These calculated values have been blurred a little, so none is exact

We ran approximate HSE06 on C in place of one Al atom paired with interstitial H in α-Al2O3 (space group R-3c) and found that its binding energy (positive if they attract) (between neutral defects) is 4.54 eV.
We ran approximate HSE06 on Ge vacancy in germanium and found that its (0/-1) level measured from the valence band maximum is 0.17 eV.